Surrogate-model predictions for known or invented materials (not first-principles results).

La3Zn3Ti2SbO14 (P321), (10-10) surface by ML-r2SCAN → estimated E_g,surf 3.20 eV
NaFeO2(01-12) surface (R-3m, #166) by ML-r²SCAN+U → estimated E_g,surf 2.27 eV
Ca4P2O(001) surface (I4/mmm, #139) by ML-r²SCAN+rVV10 → estimated E_g,surf 1.49 eV
Mg2FeSnS4(101) surface (I-42m, #121) by ML-r2SCAN → estimated E_g,surf 0.56 eV
Cu5Al3F24(001) surface (C2/m, #12) by ML-r²SCAN+U → estimated E_g,surf 0.96 eV
CdAlSbSe (R3m), (11-20) surface by ML-r²SCAN+rVV10 → estimated E_g,surf 0.92 eV
MoO2(10-1) surface (P21/c, #14) by ML-r2SCAN → estimated E_g,surf 0.56 eV
Ag2CdSnSeS3 (Cm), (010) surface by ML-r2SCAN → estimated E_g,surf 0.49 eV
TaGa3Te2Ir2S9 (P1), (100) surface by ML-r2SCAN → estimated E_g,surf 0.47 eV
GaHf2(PO4)3(10-14) surface (R-3c, #167) by ML-r2SCAN → estimated E_g,surf 3.37 eV
HgCdSe2 (Pna21), (100) surface by ML-r²SCAN+rVV10 → estimated E_g,surf 0.20 eV
AlSi4As(10-13) surface (P3m1, #156) by ML-r2SCAN → estimated E_g,surf 0.27 eV